Rough figures, taken from calculations and perturbed at random

{"formula": "HfSiO4", "sg": "I41/amd", "case": "F_O-La_Hf complex", "xc": "approximate HSE06", "charge transition level (+1/0) below the conduction band minimum [eV]": 6.75}
{"formula": "monoclinic ZrO2", "case": "complex of one Si atom in place of a host Zr atom and N substituting for O at nearest-neighbour separation", "xc": "approximate HSE06", "remark": "N_O–Si_Zr(+5) can rearrange into a lower defect; N_O–Si_Zr(+5) may not be converged; N_O–Si_Zr(+4) has rearranged away from the named sites", "energy of the +5/+4 transition below the conduction band bottom [eV]": 4.11}
{"formula": "zinc-blende GaAs", "case": "vacancy on the Ga sublattice directly beside Se occupying one As site", "xc": "approximate HSE06", "CBM-referenced depth of ε(0/-1) [eV]": 1}
{"formula": "zinc-blende BAs", "case": "first-neighbour pair formed by C occupying one As site and a vacancy left by a missing As atom", "xc": "approximate HSE06", "remark": "C_As–v_As(0) can rearrange into a lower defect; C_As–v_As(-1) can rearrange into a lower defect", "0/-1 thermodynamic level below the CBM [eV]": 0.68}
{"formula": "cubic diamond (C)", "case": "N substituting for C paired with a C atom at an interstitial site", "xc": "approximate HSE06", "0/-1 transition level relative to the CBM (downward) [eV]": 1.43}
{"formula": "4H-SiC", "case": "complex of S in place of one C atom and S substituting for C", "xc": "approximate HSE06", "+1/0 level below the conduction band minimum [eV]": 0.63}
{"formula": "2H-WS2", "sg": "P63/mmc", "case": "H_i defect as a nearest neighbour of a single W vacancy", "xc": "approximate HSE06", "transition level below conduction band (0/-1) [eV]": 0.93}
{"formula": "β-Ga2O3", "case": "one N atom in place of a host O atom and substitutional Sn on the Ga site on neighbouring sites", "xc": "approximate HSE06", "+1/0 thermodynamic level below the CBM [eV]": 2.37}